# Estimates from a network trained on simulations for real and hypothetical materials (not first-principles results)

ML-r2SCAN shifted to the HSE06 gap gives Ca$_2$HgP$_2$ (Cmc2$_1$, orthorhombic) an optical birefringence at 589 nm of 0.190.